Q: What does ML-r²SCAN+rVV10 give for the Fm-3m NaCl(100)/R-3m KNdTe2(0001) interface (remark: this method failed a lab check)?
A: The interfacial work of separation is 0.17 J/m^2.

Q: What does ML-r²SCAN+rVV10 give for the Fm-3m Cs2TeCl6(111)/P63/mmc Ti2AlC(0001) interface (remark: this method failed a lab check)?
A: The interfacial work of separation is 2.40 J/m^2.

Task: estimate the ML-r²SCAN+rVV10 result for the F-43m CdTe(110)/P21/c LaVO4(011) interface (remark: this method failed a lab check).
Answer: interfacial work of separation 0.39 J/m^2

Q: What does ML-r²SCAN+rVV10 give for the R3m InSe(0001)/Fm-3m Pd(110) interface (remark: this method failed a lab check)?
A: The interfacial work of separation is 1.38 J/m^2.